crystal  method  remark  work of separation W<sub>sep</sub> [J m⁻²]
ZrSe<sub>3</sub> (001)/TiCoSb (110) junction  ML-r2SCAN+rVV10  this method failed a lab check  1.23
Ag<sub>2</sub>GeS<sub>3</sub> (100)/Ba<sub>2</sub>OTe (001) junction  ML-r2SCAN+rVV10  this method failed a lab check  0.42
Im-3m Nb(110) on Pm-3m HoTl(111)  ML-r2SCAN+rVV10  this method failed a lab check  2.67
CdSnAs<sub>2</sub> (110)/LuNiSb (110) junction  ML-r2SCAN+rVV10  this method failed a lab check  1.80
RuO<sub>2</sub> (110)/TbPO<sub>4</sub> (110) junction  ML-r2SCAN+rVV10  this method failed a lab check  0.99
Pd<sub>4</sub>Se (110)/BAs (111)A junction, lattice match 3  ML-r2SCAN+rVV10  this method failed a lab check  3.13
Pnma GeSe(001) on I4/m Ga2Te5(100)  ML-r2SCAN+rVV10  this method failed a lab check  0.24
HgCdTe<sub>2</sub> (100) [zincblende (110)]/MgWO<sub>4</sub> (010) junction, lattice match 2  ML-r2SCAN+rVV10  this method failed a lab check  0.24